Estimated by a model fitted to DFT

formula, system, theory, pairing energy (positive if bound) for Ba_Hf^{-1} + Cu_i^{+2} ⇌ (Ba_Hf–Cu_i)^{+1} [eV]
ferroelectric orthorhombic hafnium(IV) oxide, Ba_Hf–Cu_i, estimated DFT-HSE06, 0.76